Surrogate-model predictions

When an Ir(001) coating on YAlO3(100) is calculated with estimated r²SCAN+rVV10 (remark: this method failed a lab check: a work of adhesion's change between two substrates), the reversible work per unit area to separate the interface into two free surfaces is 1.6 J/m². When the fcc Ni(100)/TiO2(112) (I41/amd) interface is calculated with estimated r²SCAN+rVV10 (remark: this method failed a lab check: work of separation), the work per unit area to separate the interface into two free surfaces is 1.5 J/m².